| formula | symmetry | case | functional | remark | result |
|---|---|---|---|---|---|
| As24Ge76 glass | - | - | ML-r²SCAN+D3 | a learned potential made the glass | formation energy per atom -0.09 eV/atom |
| Se22S78 glass | - | - | ML-r²SCAN | a learned potential made the glass | εs 5.18 |
| SrHf0.5Ti0.5O3–BaTiO3 heterointerface (substrate: Ba0.5Sr0.5ZrO3(001)) | - | - | an ML model of a dielectric-dependent hybrid + spin-orbit coupling | this method failed a lab check | hole barrier from the first layer into the second layer -0.49 eV |
| Mn2AlCr3In6F18 | Cc, no. 9 | - | ML-r²SCAN+U | - | compression modulus 31.8 GPa |
| Mn5Ge3O12 | I41/a | (001) surface, from the bulk band edges | ML-HSE06 | - | IP 6.63 eV |
| La2Rh4PtSb3 | P-4m2, no. 115 | - | ML-r²SCAN | - | estimated bandgap 0.00 eV |
| Ag2ZnF4 | Fd-3m | (310) surface | ML-r²SCAN | - | IP 6.35 eV |
| Ge14Ta57S29 glass | - | - | ML-r²SCAN+rVV10 | a learned potential made the glass | formation energy per atom -0.48 eV/atom |
| 41.3Al2O3-19Ta2O5-34.7GeO2-5P2O5 glass (mol%) | - | - | ML-r²SCAN | a learned potential made the glass | εs 9.3 |
| Hf5Si3 on 4H-SiC(000-1) | - | - | ML-r²SCAN | - | energy per unit interface area 1.82 J/m^2 |
| amorphous Al51Hf38La11 oxide | - | - | ML-r²SCAN | a learned potential made the glass | εs 14.6 |
| Ca2NiWO6 | P21/c, no. 14 | - | ML-r²SCAN+U and HSE06 | - | ε(0) 18.2 |
| Fr2SnBr4F2 | C2/m, no. 12 | - | ML-r²SCAN+rVV10 | - | effective mass of holes 1.86 mₑ |
| Si18C39N27H16 glass (ρ = 2.807 g/cm³) | - | - | ML-r²SCAN+rVV10 | a learned potential made the glass | formation energy per atom -0.23 eV/atom |
| ZrGa2 on CdZnTe2(001) | - | - | ML-r²SCAN | - | energy per unit interface area 0.62 J/m^2 |
| a-Al2O3 with a Zr3Ni overlayer | - | - | ML-r²SCAN | a learned potential made the glass | work of separation W_sep without relaxation 3.48 J/m^2 |